Learned estimates of DFT results for real and hypothetical materials (not simulated directly).

When Ag on In's site in In2MoO4(TeO3)2 (P21/c) is calculated with ML-DFT-HSE06 (remark: further charges may be stable), the transition level above valence band (0/-1) is 1.19 eV.
When substitutional vanadium on the Hf site in HfSiO₄ (I4₁/amd) is calculated with ML-DFT-HSE06 (remark: further charges may be stable), the transition level above valence band (0/-1) is 2.57 eV.
We ran ML-DFT-HSE06 on the point defect Pm_Li in Li₃NbO₄ (I4̄3m) (remark: further charges may be stable; 4f levels left out) and found that its transition level above valence band (0/-1) is 4.74 eV.
We ran ML-r2SCAN+rVV10 with HSE06 band edges on Te vacancy in Na3AlTe3 (P21/c) (remark: further charges may be stable) and found that its transition level above valence band (0/-1) is 2.56 eV.